Surrogate-model predictions

monoclinic HfO2 (P21/c), nearest-neighbour configuration of F at an interstitial site and a single Co interstitial by ML-predicted HSE06 (remark: shallow levels aren't counted) -> transition level above valence band (+1/0) 3.04 eV